| compound | symmetry | functional | result |
|---|---|---|---|
| FrK2SrMgF7 | P21/c | ML-r²SCAN + SOC | valence-band spin splitting 0.00 meV |
| Cs3La2PuS6 | C2/m | ML-r2SCAN | net magnetic moment μ 0.449 μB/atom |